Machine-learning estimates, not calculations

Ba2BiSbO6 (0001) (R-3) deposited on Ar (111) (Fm-3m) | ML-predicted r2SCAN+rVV10 | W_sep: 0.2 J/m2